Machine-learning estimates, not calculations

We ran estimated r2SCAN+rVV10 on P63/mmc Os(10-11) on Fd-3m YIr2(111) and found that its interfacial work of separation is 4.55 J m⁻².